Estimates, from a fitted model

Meanwhile, the ML-estimated volume per atom of S$_5$SeSr$_6$ (C2/m, No. 12) is 28.1 Å^3.
The ML-estimated bandgap of Co$_{0.7}$Mg$_{0.3}$TiO$_3$ lies near 1.40 eV.
Input parameters for CsFeH$_3$: ML-estimated elastic constant C12 = 11 gigapascals
The room-temperature ML-estimated high-frequency dielectric constant in Al$_6$O$_{12}$SrTi is 3.4.
By comparison, the ML-estimated optical refractive index of Br$_2$FeH$_4$O$_2$ is 1.7.
Bi$_3$GdO$_{10}$Sr$_4$ is described by an ML-estimated thermal conductivity of 0.0142 W/(cm K).
yeah CsZr$_{0.3}$W$_{1.7}$O$_6$ has an ML-estimated static dielectric constant of 25
Caption: KBa$_{0.8}$Ge$_{0.2}$Br$_3$ (Pm$\bar{3}$m, No. 221) unit cell. ML-estimated band-gap energy: 4.40 electron volts.